Estimated by a model fitted to DFT

hexagonal Pt<sub>2</sub>Si<sub>3</sub>(10-10)/scheelite-type SrZnF<sub>4</sub>(001) stack
functional: surrogate r2SCAN+rVV10
remark: this method failed a lab check: work of separation
work per unit area to separate the interface into two free surfaces: 0.62 J m⁻²

hexagonal AuSn(10-11)/trirutile MgSb<sub>2</sub>O<sub>6</sub>(100) stack
functional: surrogate r2SCAN+rVV10
remark: this method failed a lab check: work of separation
work per unit area to separate the interface into two free surfaces: 1.25 J m⁻²

Ca(001)/TaN-terminated ε-TaN-structured TaN(11−21) interface
functional: surrogate r2SCAN+rVV10
remark: this method has passed no lab check, and failed one on pairs that react
reversible work per unit area to separate the interface into two free surfaces: 1.95 J m⁻²

cubic Si(100)/GaSe(0001) [P6<sub>3</sub>/mmc] stack
functional: surrogate r2SCAN+rVV10
work per unit area to separate the interface into two free surfaces: 0.28 J m⁻²

hexagonal Cr<sub>2</sub>AlC(0001)/cubic Cs<sub>2</sub>PbCl<sub>6</sub>(111) stack
functional: surrogate r2SCAN+rVV10
remark: this method failed a lab check: work of separation
work per unit area to separate the interface into two free surfaces: 2.1 J m⁻²

tetragonal V<sub>3</sub>B<sub>2</sub>(201)/rhombohedral BaTiO<sub>3</sub>(11-20) stack
functional: surrogate r2SCAN+rVV10
remark: this method failed a lab check: work of separation
work per unit area to separate the interface into two free surfaces: 2.18 J m⁻²

Fm-3m CoSi2(110) on Cmcm CaPtO3(110)
functional: surrogate r2SCAN+rVV10
remark: this method failed a lab check: work of separation
work per unit area to separate the interface into two free surfaces: 3.49 J m⁻²

hexagonal WN(0001)/SiO<sub>2</sub>(001) [P4<sub>1</sub>2<sub>1</sub>2] stack
functional: surrogate r2SCAN+rVV10
remark: this method failed a lab check: work of separation
work per unit area to separate the interface into two free surfaces: 2.56 J m⁻²

rhombohedral LaCuO<sub>3</sub>(01-12)/hexagonal Nb<sub>2</sub>AlC(0001) stack
functional: surrogate r2SCAN+rVV10
work per unit area to separate the interface into two free surfaces: 6.97 J m⁻²

Pm-3n Nb3Pt(100) on Pm-3m MgPd(100)
functional: surrogate r2SCAN+rVV10
work per unit area to separate the interface into two free surfaces: 3.89 J m⁻²

cubic MgPd(110)/cubic Rb<sub>2</sub>S(110) stack
functional: surrogate r2SCAN+rVV10
remark: this method failed a lab check: work of separation
work per unit area to separate the interface into two free surfaces: 0.7 J m⁻²

Fm-3m LaSe(100) on Pnnm CaCl2(010)
functional: surrogate r2SCAN+rVV10
remark: this method failed a lab check: work of separation
work per unit area to separate the interface into two free surfaces: 0.36 J m⁻²

hexagonal WN(10-10)/cubic Ir<sub>3</sub>Ge<sub>7</sub>(100) stack
functional: surrogate r2SCAN+rVV10
work per unit area to separate the interface into two free surfaces: 1.45 J m⁻²

Na(110)/B-terminated ScB<sub>2</sub>(0001) interface
functional: surrogate r2SCAN+rVV10
remark: this method has passed no lab check, and failed one on pairs that react
reversible work per unit area to separate the interface into two free surfaces: 2.29 J m⁻²

I4/mmm ZrAl3(101) on Pm-3m ZrRu(100)
functional: surrogate r2SCAN+rVV10
work per unit area to separate the interface into two free surfaces: 4.97 J m⁻²

cubic Ti<sub>2</sub>C(100)/tetragonal Ba<sub>3</sub>TiS<sub>5</sub>(001) stack
functional: surrogate r2SCAN+rVV10
remark: this method failed a lab check: work of separation
work per unit area to separate the interface into two free surfaces: 1.42 J m⁻²